Surrogate-model predictions

At the ML-hybrid DFT (HSE06) level, the chromium–chromium complex (Cr_i–Cr_i) in ceria (cerium(IV) oxide) in No. 225 shows a binding energy of the complex (neutral defects, energy cost of separating the pair) of 1.06 eV.